Rough figures, taken from calculations and perturbed at random

approximate HSE06 gives Cr atom at an interstitial site with charge +1 in BAs (F-43m) (zinc-blende, unpaired electrons: 5) a migration barrier (in all three dimensions) of 1.68 eV.

approximate r2SCAN predicts that interstitial Co atoms in charge state +1 in 3C-SiC (unpaired electrons: 2) has a migration enthalpy (in all three dimensions) of 2.42 eV.

approximate r2SCAN predicts that the N_C-V_C pair in TaC (rock-salt) has a kinetic barrier to long-range diffusion (in all three dimensions) of 3.58 eV.

approximate HSE06 predicts that vacancy-assisted F on O sites (with V_O) in charge state +1 in HfO2 (P21/c) (monoclinic) has a migration energy (within the (1 0 0) plane) of 3.07 eV.